Estimated by a model fitted to DFT

zinc-blende GaAs, Si on As's site next to Sr on Ga's site | ML-HSE06 | charge-neutral pair binding energy: 0.67 eV
ferroelectric orthorhombic HfO2, aluminum replacing a hafnium atom paired with iron on the hafnium site | ML-HSE06 (remark: shallow levels aren't counted) | ε(+2/+1) − E_V: 0.36 eV
hexagonal GeO2, Sc on Ge's site next to a vacancy of O | ML-predicted HSE06 | energy released by the reaction Sc_Ge(-1) + v_O(+2) → Sc_Ge–v_O(+1): 2.17 eV
rutile SnO2, extra, interstitial H atom paired with a Li interstitial | ML-predicted HSE06 | association energy for H_i(+1) + Li_i(+1) → H_i–Li_i(+2): -0.24 eV